compound, symmetry, functional, Im ε_inter at ħω = 1.5 eV
Ca4PtGa, Pmc21, ML-r²SCAN, 19.0
PdZrSe₂, #63, ML-r²SCAN, 12.1
Au₈Co₅Cu, #216, ML-r²SCAN, 25.6
Sr₂O₄FeP₃, #115, ML-r²SCAN, 3.01
Ti2CrGa4Rh, Cm, ML-r²SCAN, 28.1
Ti₄PtS₈, #12, ML-r²SCAN, 13.1
Zn₅Ca₆Si, #65, ML-r²SCAN, 11.2
Mn₄ScHoB₂N₂, #164, ML-r²SCAN, 21.8
Zn₃LaSr, #63, ML-r²SCAN, 20.9
ordered Al₀.₅Ga₀.₅Zn₂₁CoAg, #194, ML-r²SCAN, 51.7
Cu₄Se₂S, #12, ML-r²SCAN, 5.52
Mo2FeNi9, P4/mmm, ML-r²SCAN, 49.3
Na4La2Ag2Bi4P7, P-6m2, ML-r²SCAN, 6.5
ZrFeIn, Pnma, ML-r²SCAN, 24.7
Sc₃SbSe₂, #164, ML-r²SCAN+rVV10, 6.6
Mg3Cr5, Cmmm, ML-r²SCAN, 27.0
In₂Sc₂La, #11, ML-r²SCAN, 24.1
PtRu₃Al₂₄NbTi, #65, ML-r²SCAN, 31.7
ScBa₂S₃, #12, ML-r²SCAN+rVV10, 0.84
NiZr₃Ge, #63, ML-r²SCAN, 26.9
BiPd₂Zn, #123, ML-r²SCAN, 28.7
Ga₂Pd₃Ba₂, #12, ML-r²SCAN, 15.5
MgCu₂CaGe, #129, ML-r²SCAN, 15.9
Hg₆Ga₆MgThLa₂, #123, ML-r²SCAN, 34.3